At the ML-r2SCAN+U, with HSE06's ε∞ level, Ga2Mg3MnMoO10 [Pmc2_1] shows a total (electronic + ionic) dielectric constant of 16.8.

According to ML-r2SCAN+rVV10, the (110) surface of Mg2Cd3TeS4 [P21] (from the bulk band edges) has a valence band maximum below the vacuum level of 6.08 eV.

At the ML-r2SCAN+rVV10 level, amorphous Zn31.6Si7.5Hf4.8O56.1 (remark: a learned potential made the glass) shows a formation energy E_f of -2.19 eV atom⁻¹.

According to ML-r2SCAN+U, GdMn2O7Sm [Fd-3m] has a bulk elastic modulus of 204 GPa.

According to ML-r2SCAN+U, K2MgU3O11 [R-3c] (at 300 K) has a κ_L (isotopically pure) of 2.46 W/m·K.

At the ML-GGA-PBEsol level, AgSi2Sr [Cmcm] shows a modulus of rigidity (G) of 41.6 GPa.

According to ML-r²SCAN, KSi(100) [I4_1/acd] has a valence band maximum below the vacuum level of 2.24 eV.

At the ML-r²SCAN level, Sr on InAs(001) shows an interfacial energy per unit area (γ_int) of -3.13 J/m^2.